Estimates for ideal, clean interfaces

At the estimated r²SCAN+rVV10 level, BaPdS2 (010) on top of KAs (010) shows an ideal work of separation of 0.42 J/m². According to estimated r²SCAN+rVV10, InBi (102) on top of Al (111) has an ideal work of separation of 0.75 J/m². According to estimated r²SCAN+rVV10, Pt2Si3 (0001) on top of CrO2 (101) has an ideal work of separation of 2.41 J/m². At the estimated r²SCAN+rVV10 level, CuPd (110) in contact with α-cristobalite-structured SiO2 (001) (remark: this method failed a lab check: a work of adhesion's change between two substrates) shows an ideal work of separation of 1.58 J/m². According to estimated r²SCAN+rVV10, In (101) on top of cubic C (111) (remark: this method failed a lab check: work of separation) has an ideal work of separation of 2.74 J/m². At the estimated r²SCAN+rVV10 level, MoC (10-10) on top of PrSF (001) (remark: this method failed a lab check: work of separation) shows an ideal work of separation of 1.53 J/m². At the estimated r²SCAN+rVV10 level, Fm-3m PaN(100) on P6/mmm BaAg5(10-10) shows an ideal work of separation of 1.88 J/m². According to estimated r²SCAN+rVV10, SrSi6N8 (100) on top of ThOTe (001) has an ideal work of separation of 0.47 J/m². At the estimated r²SCAN+rVV10 level, Bi2Ir2O7 (111) on top of CsICl2 (01-12) (remark: this method failed a lab check: work of separation) shows an ideal work of separation of 0.98 J/m². At the estimated r²SCAN+rVV10 level, YPt3 (111) on top of TaNi3 (001) shows an ideal work of separation of 3.95 J/m². At the estimated r²SCAN+rVV10 level, Pm-3m KTaO3(110) on P21/c XeF4(10-2) shows an ideal work of separation of 1.86 J/m². At the estimated r²SCAN+rVV10 level, Ru (0001) on top of tetragonal MoO2 (001) shows an ideal work of separation of 2.42 J/m². According to estimated r²SCAN+rVV10, HoHg (111) on top of BaZnO2 (10-10) (remark: this method failed a lab check: work of separation) has an ideal work of separation of 2.88 J/m². According to estimated r²SCAN+rVV10, NbAs (001) on top of VNi3 (001) has an ideal work of separation of 5.04 J/m². At the estimated r²SCAN+rVV10 level, Nb3Ge (110) on top of Bi2Ru2O7 (110) shows an ideal work of separation of 5.2 J/m². At the estimated r²SCAN+rVV10 level, RbCl (100) on top of Sc2Si2O7 (010) shows an ideal work of separation of 0.8 J/m². At the estimated r²SCAN+rVV10 level, Cr3C (010) on top of HfB12 (111) shows an ideal work of separation of 6.96 J/m². According to estimated r²SCAN+rVV10, NiTe2 (0001) on top of SmRh (110) has an ideal work of separation of 1.89 J/m². At the estimated r²SCAN+rVV10 level, hexagonal La (0001) on top of PrH2 (111) shows an ideal work of separation of 1.53 J/m². At the estimated r²SCAN+rVV10 level, rhombohedral GeTe (11-20) on top of BaSnO3 (100) shows an ideal work of separation of 1.03 J/m². According to estimated r²SCAN+rVV10, HfSi (001) on top of ZrSe2 (0001) (remark: this method failed a lab check: work of separation) has an ideal work of separation of 0.97 J/m². According to estimated r²SCAN+rVV10, Pt(001) on B-ended NbB2(0001) (aluminium diboride structure) (remark: this method has passed no lab check, and failed one on pairs that react) has an ideal work of separation of 4.66 J/m². At the estimated r²SCAN+rVV10 level, P213 PtAl(100) on P4/nmm ZrS(001) shows an ideal work of separation of 1.43 J/m². According to estimated r²SCAN+rVV10, Sr (0001) on top of PdAs2 (111) has an ideal work of separation of 2.64 J/m². At the estimated r²SCAN+rVV10 level, Pd (100) on top of rhombohedral LaAlO3 (01-12) (remark: this method failed a lab check: work of separation) shows an ideal work of separation of 1.58 J/m². At the estimated r²SCAN+rVV10 level, Ni3P (100) on top of ScGe2 (010) shows an ideal work of separation of 3.21 J/m². According to estimated r²SCAN+rVV10, LaNi2 (100) on top of Ta2Se (001) has an ideal work of separation of 1.25 J/m². At the estimated r²SCAN+rVV10 level, P6222 NbSi2(10-11) on Cmcm TiSi2(010) shows an ideal work of separation of 3.6 J/m². According to estimated r²SCAN+rVV10, BiOF (001) on top of GeSe (001) has an ideal work of separation of 0.19 J/m². According to estimated r²SCAN+rVV10, Pd (111) in contact with CaF2 (111) (remark: this method failed a lab check: a work of adhesion's change between two substrates) has an ideal work of separation of 0.57 J/m². According to estimated r²SCAN+rVV10, TaNi2 (001) on top of Hf (10-10) has an ideal work of separation of 4.59 J/m². At the estimated r²SCAN+rVV10 level, Ta2C (0001) on top of ZrB12 (111) shows an ideal work of separation of 8.02 J/m².